Estimates, from a fitted model

ML-estimated direct gap [eV]
NdPO₃ 5.52
Rb₃Bi₂Cl₉ 3.76
Ag₀.₉₆Cu₀.₀₄PtAsS₂ 1.08
LiZn₂AlSe₄ 3.36
Ir₇S₁₁ 1.22
Cd0.87Ni0.13O 1.77
Sr3Ag2Ge2Se8 1.95
Cs4Ba2P2WS12 2.89
La₀.₄₇Bi₁.₅₃S₃ 1.35
Co₄O₃ 1.77
KSe₂ 1.72
Na₂NiC₂ 1.50
Al₁₃C₆N₅ 1.89
FeAg₄Se₄ 0.65
BaTe₀.₅S₀.₅ 3.04
Sr₂Si₅N₈ 4.59